Compound  Space group  Method  Result
Fe2CoB  I-4  ML-r2SCAN, quasi-harmonic to first order  mean linear thermal expansion at 300 K by r2SCAN 10 10⁻⁶/K
Na2BiNbO6  R3  ML-r2SCAN, quasi-harmonic to first order  mean linear thermal expansion at 300 K by r2SCAN 15 10⁻⁶/K
Co2Sb  Pnnm  ML-r2SCAN  mean linear thermal expansion at 300 K 16 ppm/K
ZnInGaO4  R3m  ML-r2SCAN, quasi-harmonic to first order  mean linear thermal expansion at 300 K by r2SCAN 5 10⁻⁶/K